Calculated results with some random noise added

[approximate HSE06] monoclinic HfO2, N_O substitutional defect next to Ta on the Hf sublattice: stabilization energy of the pair in N_O(-1) + Ta_Hf(+1) → N_O–Ta_Hf(0) = 0.77 eV
[approximate HSE06] monoclinic ZrO2, nearest-neighbour pair of Mg substituting for Zr and Al on the Zr sublattice (remark: the host may rearrange around Al_Zr–Mg_Zr(0); the host may rearrange around Al_Zr–Mg_Zr(-1)): 0/-1 thermodynamic level (from VBM) = 1.22 eV
[approximate HSE06] wurtzite AlN, zirconium atom occupying an aluminum site beside calcium replacing an aluminum atom: binding energy associated with Ca_Al(+1) + Zr_Al(+1) → Ca_Al–Zr_Al(+2) = 0.54 eV